{"compound": "Zn2Ge3Pb6S15", "space_group": "Pmn21", "system": "Ge vacancy", "method": "ML-r2SCAN+rVV10, against HSE06's band edges", "deepest defect transition level, from the nearer of the VBM and CBM [eV]": 1.0}
{"compound": "ZrSnO₄", "space_group": "Cmmm", "system": "Ta replacing Zr (Ta(Zr))", "method": "ML-r2SCAN, against HSE06's band edges", "deepest defect transition level, from the nearer of the VBM and CBM [eV]": 0.46}
{"compound": "Sn₂TeCl₂", "space_group": "R3̄m", "system": "interstitial H atom (Hᵢ)", "method": "ML-r2SCAN+rVV10, against HSE06's band edges", "deepest defect transition level, from the nearer of the VBM and CBM [eV]": 0.6}
{"compound": "La₃InS₆", "space_group": "P2₁2₁2", "system": "Sn replacing S (Sn(S))", "method": "ML-r2SCAN, against HSE06's band edges", "deepest defect transition level, from the nearer of the VBM and CBM [eV]": 0.6}
{"compound": "Bi₂₄V₂O₄₁", "space_group": "P222", "system": "Cr replacing Bi (Cr(Bi))", "method": "ML-r2SCAN, against HSE06's band edges", "deepest defect transition level, from the nearer of the VBM and CBM [eV]": 1.2}
{"compound": "La₃Ga₅HfO₁₄", "space_group": "P321", "system": "interstitial Ge atom (Geᵢ)", "method": "ML-r2SCAN, against HSE06's band edges", "deepest defect transition level, from the nearer of the VBM and CBM [eV]": 2.1}
{"compound": "silicon carbide (SiC)", "space_group": "F4̄3m", "system": "Pd replacing Si (Pd(Si))", "method": "ML-r2SCAN, against HSE06's band edges", "deepest defect transition level, from the nearer of the VBM and CBM [eV]": 0.9}
{"compound": "MgBeGe2N4", "space_group": "Pc", "system": "As on Ge's site", "method": "ML-r2SCAN, against HSE06's band edges", "deepest defect transition level, from the nearer of the VBM and CBM [eV]": 1.1}
{"compound": "CdGaFeO₄", "space_group": "Imma", "system": "interstitial H atom (Hᵢ)", "method": "ML-r2SCAN, against HSE06's band edges", "deepest defect transition level, from the nearer of the VBM and CBM [eV]": 0.49}
{"compound": "Ba₂Er₂O₅", "space_group": "Cmce", "system": "interstitial O (Oᵢ)", "method": "ML-r2SCAN, against HSE06's band edges", "remark": "4f levels left out", "deepest defect transition level, from the nearer of the VBM and CBM [eV]": 1.7}
{"compound": "CsBi(CO₃)₂", "space_group": "P2₁", "system": "K replacing O (K(O))", "method": "ML-r2SCAN+rVV10, against HSE06's band edges", "deepest defect transition level, from the nearer of the VBM and CBM [eV]": 2.0}
{"compound": "LuTaO4", "space_group": "P2/c", "system": "Mo on Ta's site", "method": "ML-r2SCAN, against HSE06's band edges", "deepest defect transition level, from the nearer of the VBM and CBM [eV]": 2.5}
{"compound": "boron (B)", "space_group": "R3̄m", "system": "Pd on a lattice site (Pd(B))", "method": "ML-r2SCAN+rVV10, against HSE06's band edges", "deepest defect transition level, from the nearer of the VBM and CBM [eV]": 0.8}
{"compound": "ZnGa₃ON₃", "space_group": "P1", "system": "Ni replacing Ga (Ni(Ga))", "method": "ML-r2SCAN, against HSE06's band edges", "deepest defect transition level, from the nearer of the VBM and CBM [eV]": 0.9}
{"compound": "CrF3", "space_group": "Pnma", "system": "O on F's site", "method": "ML-r2SCAN, against HSE06's band edges", "deepest defect transition level, from the nearer of the VBM and CBM [eV]": 2.0}
{"compound": "NaMg₂GaTe₄", "space_group": "I4̄2m", "system": "interstitial F atom (Fᵢ)", "method": "ML-r2SCAN+rVV10, against HSE06's band edges", "deepest defect transition level, from the nearer of the VBM and CBM [eV]": 0.6}
{"compound": "CsN₅C", "space_group": "P3₁", "system": "interstitial Ni atom (Niᵢ)", "method": "ML-r2SCAN+rVV10, against HSE06's band edges", "deepest defect transition level, from the nearer of the VBM and CBM [eV]": 1.6}
{"compound": "Bi3SbTe6", "space_group": "P21/m", "system": "interstitial Ga", "method": "ML-r2SCAN+rVV10, against HSE06's band edges", "deepest defect transition level, from the nearer of the VBM and CBM [eV]": 0.19}
{"compound": "Ac₂NHCl₂", "space_group": "Ibam", "system": "S replacing Cl (S(Cl))", "method": "ML-r2SCAN, against HSE06's band edges", "deepest defect transition level, from the nearer of the VBM and CBM [eV]": 1.5}
{"compound": "MgPdS₃", "space_group": "R3̄", "system": "Li replacing Mg (Li(Mg))", "method": "ML-r2SCAN+rVV10, against HSE06's band edges", "deepest defect transition level, from the nearer of the VBM and CBM [eV]": 0.29}
{"compound": "Bi₂O₂(SO₄)", "space_group": "C2/c", "system": "interstitial H atom (Hᵢ)", "method": "ML-r2SCAN, against HSE06's band edges", "deepest defect transition level, from the nearer of the VBM and CBM [eV]": 0.8}
{"compound": "Sc2TeS2", "space_group": "Immm", "system": "interstitial H", "method": "ML-r2SCAN+rVV10, against HSE06's band edges", "deepest defect transition level, from the nearer of the VBM and CBM [eV]": 0.35}
{"compound": "ordered GeSe₀.₂₅S₀.₇₅", "space_group": "P1̄", "system": "Sb replacing Ge (Sb(Ge))", "method": "ML-r2SCAN+rVV10, against HSE06's band edges", "deepest defect transition level, from the nearer of the VBM and CBM [eV]": 0.40}
{"compound": "Sn₃O₂Br₂", "space_group": "Cmcm", "system": "interstitial H atom (Hᵢ)", "method": "ML-r2SCAN+rVV10, against HSE06's band edges", "deepest defect transition level, from the nearer of the VBM and CBM [eV]": 0.9}
{"compound": "ordered Ga₀.₅Al₁.₅Te₃", "space_group": "P1", "system": "Ba replacing Al (Ba(Al))", "method": "ML-r2SCAN, against HSE06's band edges", "deepest defect transition level, from the nearer of the VBM and CBM [eV]": 0.7}
{"compound": "tricalcium aluminate (Ca₃Al₂O₆)", "space_group": "I4/mmm", "system": "interstitial H atom (Hᵢ)", "method": "ML-r2SCAN, against HSE06's band edges", "deepest defect transition level, from the nearer of the VBM and CBM [eV]": 1.4}
{"compound": "GaAl₆Sb₇", "space_group": "P6₃", "system": "interstitial H atom (Hᵢ)", "method": "ML-r2SCAN+rVV10, against HSE06's band edges", "deepest defect transition level, from the nearer of the VBM and CBM [eV]": 0.43}
{"compound": "K₃SiPo₃", "space_group": "C2/c", "system": "interstitial H atom (Hᵢ)", "method": "ML-r2SCAN+rVV10, against HSE06's band edges", "deepest defect transition level, from the nearer of the VBM and CBM [eV]": 0.8}
{"compound": "Y₃CuSiSe₇", "space_group": "P6₃", "system": "P replacing Se (P(Se))", "method": "ML-r2SCAN, against HSE06's band edges", "deepest defect transition level, from the nearer of the VBM and CBM [eV]": 0.6}
{"compound": "PtSi64", "space_group": "R-3m", "system": "interstitial Zn", "method": "ML-r2SCAN, against HSE06's band edges", "deepest defect transition level, from the nearer of the VBM and CBM [eV]": 0.29}
{"compound": "ordered Cd₀.₇₅Zn₀.₂₅O", "space_group": "Pmn2₁", "system": "C replacing O (C(O))", "method": "ML-r2SCAN, against HSE06's band edges", "deepest defect transition level, from the nearer of the VBM and CBM [eV]": 0.35}
{"compound": "CuIn₂AsS₂", "space_group": "I4̄m2", "system": "interstitial O atom (Oᵢ)", "method": "ML-r2SCAN, against HSE06's band edges", "deepest defect transition level, from the nearer of the VBM and CBM [eV]": 0.16}